# Estimates from a network trained on simulations for real and hypothetical materials (not calculations)

## Li4SrCaSi2O8 in Pbcm
ML-r2SCAN results
estimated direct band gap: 5.78 eV

## Eu7Br2F12 in P-6, No. 174
ML-r2SCAN results
estimated direct band gap: 0.83 eV

## SbAs2O3F3 in P-1, No. 2
ML-HSE06 results
estimated direct band gap: 4.98 eV

## Cd2K2TeO6 in C2/m, No. 12
ML-r2SCAN results
estimated direct band gap: 2.43 eV